A fitted model's guesses for possibly hypothetical materials.

Within ML-DFT-r2SCAN, the delta-SrSiO3(1-10) surface (from the bulk band edges) is found to have an ionization potential of 6.23 eV.
Within an ML model of a dielectric-dependent hybrid + spin-orbit coupling, the BaZrO3–Ba0.5Pb0.5HfO3 heterointerface (substrate: NaTa0.25Nb0.75O3(001)) (remark: this method failed a lab check) is found to have an electron barrier from the first layer into the second of -0.47 eV.
Within ML-r²SCAN+rVV10 with HSE06 band edges, a CuAu(101)/La2SiO5(−101) stack is found to have an electron barrier of 3.18 eV.
the RhTe2–1L-BiOBr interface was studied in ML-r²SCAN+rVV10 with HSE06 band edges (remark: this method failed a lab check), where its electron barrier equals 0.23 eV.
Within ML-DFT-r2SCAN, Au at infinite dilution in Ti (space group P63/mmc, no. 194) is found to have a heat of solution from its element of -0.86 eV.
Within ML-r²SCAN+U, AgCoPtO4 (silver cobalt platinum oxide) (space group Imma, no. 74) (remark: without LO-TO splitting) is found to have a highest zone-center phonon of 653 cm-1.
SrWO4 (strontium tungsten oxide) (space group P2/c, no. 13) was studied in ML-DFT-r2SCAN, where its electronic permittivity by r2SCAN equals 3.68.
A (118) slab of Th-Ag-Mg compound ThAgMg4 (space group I4/mmm, no. 139) was studied in ML-DFT-r2SCAN, where its surface energy equals 1.01 J/m2.
The Ge_Ta + Ta_Ge antisite pair in YTa5Ge3B2 (space group P63/mcm, no. 193) (charge: 0) was studied in ML-DFT-r2SCAN, where its energy to exchange two nearby atoms equals 4.46 eV.
a Fm-3m ZrC(100) contact on P4mm BaTiO3(110) was studied in ML-r²SCAN+rVV10 with HSE06 band edges (remark: this method failed a lab check), where its electron barrier equals 0.09 eV.
Within ML-r²SCAN+U+rVV10, Tl2MnF5·H2O (space group Cmcm) is found to have a shear modulus of 13.8 GPa.
Within ML-r²SCAN and r²SCAN+rVV10, Sr2MgNAs (space group P3, no. 143) is found to have a static dielectric constant of 15.7.